# Output of a DFT surrogate for real and hypothetical materials

Compound & Symmetry & System & Method & Remark & Result \\
\hline
monoclinic Ta₂NbC₃ & Cm, monoclinic & - & ML-r2SCAN & - & bulk modulus B_0 320 GPa \\
Zr-Si-Ca-B-O glass (cation ratio Zr:Si:Ca:B = 35:30:17:18) & - & - & ML-r2SCAN with HSE06's shift & a learned potential made the glass; this method failed a lab check & estimated Tauc optical gap 5.60 eV \\
Ti2Mn6Al7Ni6 & Pm & - & ML-r2SCAN & - & free-carrier plasma frequency 2.32 eV \\
tetragonal Ba₃NbGa₂Ge₅ & P4/mmm, tetragonal & - & ML-r2SCAN & - & heat of formation -0.45 eV/atom \\
monoclinic IBrO₃ & P2, monoclinic & - & ML-G0W0 with spin-orbit coupling & - & estimated E_g 3.84 eV \\
Hf-Y-Al-Ti-O glass (cation ratio Hf:Y:Al:Ti = 52:35:9:4) & - & - & ML-r2SCAN with HSE06's shift & a learned potential made the glass; this method failed a lab check & estimated Tauc optical gap 4.74 eV \\
tetragonal LiNiAlO₄ & P4₁22, tetragonal & paired Li-on-Al and Al-on-Li antisites, charge: 0 & ML-r2SCAN+U & - & total energy change on exchanging the positions of two nearby atoms 1.41 eV \\
orthorhombic Ag₂InBTe₄ & Pmn2₁, orthorhombic & - & ML-r2SCAN & - & heat of formation -0.12 eV/atom \\
monoclinic Na₂Co₂GeO₆ & C2/m, monoclinic & - & ML-r2SCAN & without LO-TO splitting & ω_max(Γ) 642 cm^-1 \\
monolayer BiOCl on W(100) & - & - & ML-r2SCAN+rVV10 & - & unrelaxed work of separation W_sep 1.04 J m⁻² \\
orthorhombic Sr₂LaF₆ & Immm, orthorhombic & - & ML-r2SCAN & without LO-TO splitting & ω_max(Γ) 344 cm^-1 \\
orthorhombic YAuHfS₄ & Imma, orthorhombic & - & ML-r2SCAN & without LO-TO splitting & ω_max(Γ) 356 cm^-1 \\
rhombohedral SrTa₂As₂O₉ & R3̄m, rhombohedral & interstitial Cu atom (Cuᵢ) & an ML model of the study of a defect (r2SCAN+rVV10, against HSE06's band edges) & further charges may be stable & formation energy of the defect with the Fermi level at mid-gap, under growth conditions that favour it 0.75 eV \\
monoclinic Mg₂SiGeSe₆ & P2₁/m, monoclinic & - & ML-r2SCAN+rVV10 & - & CBM effective mass 0.46 m_e \\
tetragonal HfCu₂ & I4/mmm, tetragonal & - & ML-r2SCAN & - & free-carrier plasma frequency 3.27 eV \\
Fddd TiGe2(010) on Fm-3m Ni(111) & - & - & ML-r2SCAN+rVV10 & this method failed a lab check & work of separation (WoS) 3.34 J m⁻² \\